Estimated by a model fitted to DFT

With ML-r2SCAN+rVV10, we obtain for Zn(0001) on NiGe(111) (MnP structure) (remark: this method has passed no lab check, and failed one on pairs that react) a work of separation of 1.38 J/m². With ML-r2SCAN+rVV10, we obtain for the cubic SrS(100)/trigonal TiS$_{2}$(0001) interface a work of separation of 0.44 J/m². Calculations on P63/mcm Hf5Ge3(10-10) on Fm-3m LaH2(110) with ML-r2SCAN+rVV10 yield a work of separation of 1.89 J/m². With ML-r2SCAN+rVV10, we obtain for Y(0001) on YVO4(110) (zircon structure) (remark: this method failed a lab check: a work of adhesion's change between two substrates) a work of separation of 2.17 J/m². Calculations on Cu(001) on SrMoO4(001) (scheelite structure) with ML-r2SCAN+rVV10 (remark: this method failed a lab check: a work of adhesion's change between two substrates) yield a work of separation of 0.69 J/m². Calculations on the tetragonal CuInSe$_{2}$(110)/tetragonal BaTiO$_{3}$(110) interface with ML-r2SCAN+rVV10 yield a work of separation of 1.04 J/m². With ML-r2SCAN+rVV10, we obtain for the palmierite-type Ba$_{3}$P$_{2}$O$_{8}$(0001)/orthorhombic NdBO$_{3}$(100) interface a work of separation of 0.67 J/m². Calculations on the interface between Zr(0001) and TiO$_{2}$(110) (rutile structure) with ML-r2SCAN+rVV10 (remark: this method failed a lab check: a work of adhesion's change between two substrates) yield a work of separation of 3.33 J/m². Calculations on the orthorhombic Cu$_{3}$Ge(001)/hexagonal WC(10$\bar{1}$0) interface with ML-r2SCAN+rVV10 yield a work of separation of 2.7 J/m². With ML-r2SCAN+rVV10, we obtain for the interface between Al(111) and Pd$_{2}$Si(0001) (Fe2P structure) (remark: this method has passed no lab check, and failed one on pairs that react) a work of separation of 2.84 J/m². Calculations on the interface between Ni(111) and Mo-terminated MoB$_{2}$(0001) (rhombohedral MoB$_{2}$ structure) with ML-r2SCAN+rVV10 (remark: this method has passed no lab check, and failed one on pairs that react) yield a work of separation of 4.84 J/m². Calculations on the cubic MgAu(100)/cubic PtAl(100) interface with ML-r2SCAN+rVV10 yield a work of separation of 2.4 J/m². With ML-r2SCAN+rVV10, we obtain for the face-centered cubic Au(111)/B2 LiTl(110) interface a work of separation of 1.81 J/m². With ML-r2SCAN+rVV10, we obtain for the orthorhombic Ca$_{2}$SnO$_{4}$(101)/cubic RuSi(110) interface a work of separation of 1.72 J/m². Calculations on P-6m2 MoP(10-11) on Pm-3m VTc(100) with ML-r2SCAN+rVV10 yield a work of separation of 5.13 J/m². With ML-r2SCAN+rVV10, we obtain for the tetragonal PrSF(001)/cubic TiNiSn(100) interface a work of separation of 1.88 J/m². Calculations on the hexagonal NbSe$_{2}$(0001)/full-Heusler Co$_{2}$MnSn(100) interface with ML-r2SCAN+rVV10 yield a work of separation of 2.11 J/m². With ML-r2SCAN+rVV10, we obtain for the cubic Sc$_{3}$InN(110)/tetragonal SnO$_{2}$(101) interface (remark: this method failed a lab check: work of separation) a work of separation of 4 J/m². Calculations on P42/mnm CoGa3(001) on Pm-3m Cu3Au(100) with ML-r2SCAN+rVV10 yield a work of separation of 3.28 J/m². With ML-r2SCAN+rVV10, we obtain for the cubic HoTl(110)/rhombohedral RbSmO$_{2}$(10$\bar{1}$4) interface (remark: this method failed a lab check: work of separation) a work of separation of 1.1 J/m². Calculations on the interface between Os(0001) and CaZrO$_{3}$(001) (orthorhombic perovskite structure) with ML-r2SCAN+rVV10 (remark: this method failed a lab check: a work of adhesion's change between two substrates) yield a work of separation of 1.66 J/m². Calculations on the body-centered cubic Li(111)/orthorhombic Pd$_{3}$B(010) interface with ML-r2SCAN+rVV10 yield a work of separation of 2.94 J/m². With ML-r2SCAN+rVV10, we obtain for the full-Heusler Co$_{2}$FeSi(110)/hexagonal Ta$_{2}$AlC(0001) interface a work of separation of 5.05 J/m². With ML-r2SCAN+rVV10, we obtain for Pnnm CuSe2(010) on Pna21 BeSiN2(010) (remark: this method failed a lab check: work of separation) a work of separation of 0.83 J/m². With ML-r2SCAN+rVV10, we obtain for the tetragonal MoB(001)/cubic HfC(100) interface a work of separation of 3.04 J/m². Calculations on the bcc Cs(110)/A15 Cr$_{3}$Si(110) interface with ML-r2SCAN+rVV10 yield a work of separation of 1.02 J/m². With ML-r2SCAN+rVV10, we obtain for Im-3m Mo(110) on F-43m BeSe(100) (remark: this method failed a lab check: work of separation) a work of separation of 1.84 J/m². With ML-r2SCAN+rVV10, we obtain for R-3m Sb(0001) on Fm-3m YB12(100) a work of separation of 0.97 J/m². Calculations on the interface between TiN(001) and MoC(10$\bar{1}$1) (tungsten carbide structure) with ML-r2SCAN+rVV10 (remark: this method has passed no lab check, and failed one on pairs that react) yield a work of separation of 2.37 J/m². Calculations on Fm-3m YB12(110) on R3c BiAlO3(11-20) with ML-r2SCAN+rVV10 (remark: this method failed a lab check: work of separation) yield a work of separation of 2.77 J/m². With ML-r2SCAN+rVV10, we obtain for the marcasite-type NiSb$_{2}$(010)/face-centered cubic Pt(111) interface a work of separation of 2.43 J/m². Calculations on the tetragonal Ba$_{3}$SiO$_{5}$(112)/4H SiC(11$\bar{2}$0) interface with ML-r2SCAN+rVV10 yield a work of separation of 0.45 J/m².